# Approximate values from a learned model for known or invented materials (not simulated directly)

We ran ML-r2SCAN on La₂MgCd₂ (P4/mbm, tetragonal) and found that its ε2^inter(1.25 eV) is 27.9.

We ran ML-r2SCAN on MgRhPtSb (F-43m) and found that its T_vis of a 10 nm film is 35.1 %.

When CaCoIn₅ (P4/mmm, tetragonal) is calculated with ML-r2SCAN, the DOS at EF with SOC is 0.359 per eV per atom.

When strontium zinc oxysulfide (C2/m, monoclinic) is calculated with ML-r2SCAN shifted to the HSE06 gap, the threshold energy for direct absorption of 1 per micrometer is 3.89 eV.